ML estimates:

In₀.₂₅Ga₀.₇₅As₀.₁₈₇₅Sb₀.₈₁₂₅/HgₓMg₁₋ₓSe (x = 0.375), coherently strained to (110)-oriented Al₀.₇₅Ga₀.₂₅As | ML-HSE06 + spin-orbit coupling (remark: this method failed a lab check) | electron barrier from the first layer into the second: -0.20 eV
InₓGa₁₋ₓN (x = 0.1875)/InₓGa₁₋ₓN (x = 0.25), coherently strained to (10−10)-oriented GaN | ML-HSE06 + spin-orbit coupling (remark: this method failed a lab check) | electron barrier from the first layer into the second: -0.13 eV
Al0.375Ga0.625As0.5625Sb0.4375/InAs on InP(001) | ML-HSE06 + spin-orbit coupling (remark: this method failed a lab check) | electron barrier from the first layer into the second: -0.95 eV
In₀.₆₂₅Ga₀.₃₇₅As₀.₈₁₂₅P₀.₁₈₇₅/InₓAl₁₋ₓAs (x = 0.625), coherently strained to (110)-oriented GaP₀.₂₅Sb₀.₇₅ | ML-HSE06 + spin-orbit coupling (remark: this method failed a lab check) | electron barrier from the first layer into the second: 0.38 eV
InAs₁₋ₓPₓ (x = 0.625)/CdS₁₋ₓSeₓ (x = 0.0625), coherently strained to (110)-oriented InAs | ML-HSE06 + spin-orbit coupling (remark: this method failed a lab check) | electron barrier from the first layer into the second: 0.11 eV
AlAs/MgS0.0625Se0.9375 on GaAs(001) | ML-HSE06 + spin-orbit coupling (remark: this method failed a lab check) | electron barrier from the first layer into the second: 0.07 eV
In₀.₁₈₇₅Ga₀.₈₁₂₅As₀.₆₈₇₅Sb₀.₃₁₂₅/InP, coherently strained to (001)-oriented InP | ML-HSE06 + spin-orbit coupling (remark: this method failed a lab check) | electron barrier from the first layer into the second: 0.08 eV
GaSb/AlP, coherently strained to (001)-oriented GaAs | ML-HSE06 + spin-orbit coupling (remark: this method failed a lab check) | electron barrier from the first layer into the second: -0.44 eV
In₀.₆₈₇₅Ga₀.₃₁₂₅As₀.₁₈₇₅P₀.₈₁₂₅/AlP₁₋ₓSbₓ (x = 0.75), coherently strained to (001)-oriented AlAs₀.₆₈₇₅P₀.₃₁₂₅ | ML-HSE06 + spin-orbit coupling (remark: this method failed a lab check) | electron barrier from the first layer into the second: -0.03 eV
In₀.₁₂₅Al₀.₈₇₅As₀.₆₈₇₅Sb₀.₃₁₂₅/InₓAl₁₋ₓAs (x = 0.5), coherently strained to (001)-oriented InP | ML-HSE06 + spin-orbit coupling (remark: this method failed a lab check) | electron barrier from the first layer into the second: -0.39 eV
ZnₓCd₁₋ₓTe (x = 0.3125)/MgSe₁₋ₓTeₓ (x = 0.875), coherently strained to (110)-oriented CdTe | ML-HSE06 + spin-orbit coupling (remark: this method failed a lab check) | electron barrier from the first layer into the second: 0.73 eV
Hg0.4375Zn0.5625Te/Zn0.3125Mg0.6875Te on HgS(001) | ML-HSE06 + spin-orbit coupling (remark: this method failed a lab check) | electron barrier from the first layer into the second: 0.72 eV
Zn0.1875Mg0.8125S0.75Te0.25/In0.5625Ga0.4375P on InP(001) | ML-HSE06 + spin-orbit coupling (remark: this method failed a lab check) | electron barrier from the first layer into the second: -0.61 eV
Al0.125Ga0.875P/Al0.6875Ga0.3125As on GaAs(001) | ML-HSE06 + spin-orbit coupling (remark: this method failed a lab check) | electron barrier from the first layer into the second: 0.26 eV
In₀.₈₁₂₅Ga₀.₁₈₇₅As₀.₁₈₇₅P₀.₈₁₂₅/InAs₁₋ₓPₓ (x = 0.6875), coherently strained to (001)-oriented In₀.₃₇₅Al₀.₆₂₅As | ML-HSE06 + spin-orbit coupling (remark: this method failed a lab check) | electron barrier from the first layer into the second: -0.11 eV
InₓGa₁₋ₓP (x = 0.5)/InₓAl₁₋ₓAs (x = 0.25), coherently strained to (001)-oriented InP | ML-HSE06 + spin-orbit coupling (remark: this method failed a lab check) | electron barrier from the first layer into the second: 0.33 eV